These calculated values have been blurred a little, so none is exact

{"compound": "monoclinic HfO2", "system": "Ca on Hf's site next to Sn on Hf's site", "method": "approximate HSE06", "remark": "some electrons of Ca_Hf–Sn_Hf(-4) may be the host's own", "complex binding energy for total charge -4 [eV]": -0.11}